{"formula": "In0.5Al0.3125Ga0.1875As/In0.625Ga0.375As0.625Sb0.375 on InP(001)", "xc": "ML-HSE06 with spin–orbit coupling", "remark": "this method failed a lab check", "electron barrier from the first layer into the second layer [eV]": -0.18}